Calculated results with some random noise added

[approximate HSE06] monoclinic ZrO2 (P21/c), Al replacing a Zr atom next to a Mg_Zr substitution (remark: the host may rearrange around Al_Zr–Mg_Zr(+1); the host may rearrange around Al_Zr–Mg_Zr(0)): +1/0 thermodynamic level (from VBM) = 0.48 eV
[approximate HSE06] crystalline InGaZnO4, with Ga and Zn ordered in rows, 1NN complex of substitutional F on the O site with one Mg atom in place of a host Zn atom: neutral binding energy = 0.1 eV
[approximate HSE06] zinc-blende ZnS (F-43m), Ag on Zn's site next to a vacancy of Zn (remark: Ag_Zn–v_Zn can rearrange into a lower defect): binding energy (positive if they attract) (Ag_Zn(-1) + v_Zn(0) → Ag_Zn–v_Zn(-1)) = 0.47 eV
[approximate HSE06] β-Si3N4, B_Si-V_N complex: neutral complex dissociation energy = 5.41 eV